Values estimated by a neural network for materials that may not exist (not calculations).

[ML-r²SCAN+rVV10] Ba₃PuSe₄ (Cmmm): sunlight absorbed by an opaque piece = 82.8 %
[ML-r2SCAN] AgHgPSe₄ (Pc): largest shear thickness coupling k2 = 3.2 %
[ML-r2SCAN] Ba₂Ta₇O₁₈ (P-1): elastic constant (C66) = 69.9 GPa
[ML-r2SCAN] Re₇NiSi₈ (R3): mean sound speed = 3.35 km/s
[ML-r2SCAN] ThCu2Ga2 (I4/mmm): interband ε2 (3 eV) = 10.4
[ML-r²SCAN+rVV10 with HSE06 band edges] P63/mmc RhTe(10-10) on Fd-3m MgAl2O4(110), fit 3 (remark: this method failed a lab check): hole barrier = 3.32 eV
[ML-r²SCAN+rVV10] Sr₃CaLaAl₂Pt₄ (P-3m1): reflectance (dip in reflectance) = 31.6 %
[ML-r2SCAN] Mn₂AlGe₃W₃ (Cm), (010)-oriented surface: tensile surface stress averaged over directions = 2.52 N/m
[ML-r²SCAN+rVV10] Y₂C(0001) on Bi₂Al₄O₉(010): interface dipole = 0.72 eV
[ML-r²SCAN+U shifted to the HSE06 gap] RuFe2Sb2(PO4)6 (R-3): direct absorption at 589 nm = 0.1 per μm
[ML-r2SCAN] MgIrGe (Pnma): reflectance (550 nm) = 47.5 %
[ML-r²SCAN+rVV10] Sr₄In₈SnBi₇Te₆ (Amm2): permittivity at 633 nm (ε2) = 17.5